Estimates for ideal, clean interfaces

surrogate r²SCAN+rVV10 run on Bi2Ir2O7(110) deposited on InP(110) (remark: this method failed a lab check: work of separation) finished: W_sep = 1.67 J m⁻²
surrogate r²SCAN+rVV10 run on Ce(001) on top of WO3(−101) (remark: this method failed a lab check: a work of adhesion's change between two substrates) finished: W_sep = 2.13 J m⁻²
surrogate r²SCAN+rVV10 run on ScGe(010) deposited on Sn(110) finished: W_sep = 1.45 J m⁻²
surrogate r²SCAN+rVV10 run on TiC(100) deposited on YGa2(11-20) finished: W_sep = 2.01 J m⁻²
surrogate r²SCAN+rVV10 run on SrTiO3(100) deposited on Rb2S(110) finished: W_sep = 0.92 J m⁻²
surrogate r²SCAN+rVV10 run on Pnma YCuS2(100) on I4/mmm BaO2(001) finished: W_sep = 0.61 J m⁻²
surrogate r²SCAN+rVV10 run on Cu3Au(111) on Ti-ended Ti2AlN(0001) (211 MAX structure) (remark: this method has passed no lab check, and failed one on pairs that react) finished: W_sep = 4.27 J m⁻²
surrogate r²SCAN+rVV10 run on GeSe(100) deposited on Na4OI2(001) finished: W_sep = 0.26 J m⁻²
surrogate r²SCAN+rVV10 run on YSe(100) deposited on Gd2BiO2(001) finished: W_sep = 1.89 J m⁻²
surrogate r²SCAN+rVV10 run on Mg(0001) deposited on MgB9N(0001) (remark: this method failed a lab check: work of separation) finished: W_sep = 1.38 J m⁻²
surrogate r²SCAN+rVV10 run on Er(10-10) deposited on YZn(111) finished: W_sep = 2.5 J m⁻²
surrogate r²SCAN+rVV10 run on Pt(111) deposited on Pd3B(010) finished: W_sep = 3.06 J m⁻²